Estimated by a model fitted to DFT

Within estimated DFT-HSE06, the (P$_\text{Hf}$–Mn$_\text{i}$) defect complex in monoclinic HfO$_{2}$ [P2$_{1}$/c] (remark: shallow levels aren't counted) is found to have a transition level ε(−3/−4) measured from the VBM of 5.49 eV.